Surrogate-model predictions for real and hypothetical materials (not calculations):

[ML-r²SCAN, quasi-harmonic to first order] ThIr3 (space group No. 221): mean linear thermal expansion at 300 K by r2SCAN = 9.0 10⁻⁶/K
[ML-r²SCAN+rVV10] LiBeGa3Ge2As8 (space group No. 2): mean linear thermal expansion at 300 K = 8.3 ppm/K
[ML-r²SCAN, quasi-harmonic to first order] YZn (space group No. 221): mean linear thermal expansion at 300 K by r2SCAN = 13.7 10⁻⁶/K
[ML-r²SCAN, quasi-harmonic to first order] Y7Co (space group No. 229): mean linear thermal expansion at 300 K by r2SCAN = 10.3 10⁻⁶/K
[ML-r2SCAN] MgGe2 (space group Cmcm): mean linear thermal expansion at 300 K = 18.4 ppm/K
[ML-r2SCAN] Ca8MgAl2Ga2Pt3 (space group No. 123): mean linear thermal expansion at 300 K = 16.8 ppm/K
[ML-r2SCAN] Tl4Ga6Pt2Au3 (space group Cmcm): mean linear thermal expansion at 300 K = 19.5 ppm/K
[ML-r²SCAN, quasi-harmonic to first order] Ho2IrGe2 (space group No. 12): mean linear thermal expansion at 300 K by r2SCAN = 10.0 10⁻⁶/K
[ML-r²SCAN, quasi-harmonic to first order] KSrSe (space group No. 85): mean linear thermal expansion at 300 K by r2SCAN = 23.2 10⁻⁶/K
[ML-r²SCAN+rVV10, quasi-harmonic to first order] Cs2SnSe2O (space group No. 12): mean linear thermal expansion at 300 K by r2SCAN = 25.8 10⁻⁶/K
[ML-r2SCAN] Ca2WO5 (space group No. 5): mean linear thermal expansion at 300 K = 8.3 ppm/K
[ML-r²SCAN, quasi-harmonic to first order] Nb3Fe4Ge4 (space group No. 71): mean linear thermal expansion at 300 K by r2SCAN = 9.6 10⁻⁶/K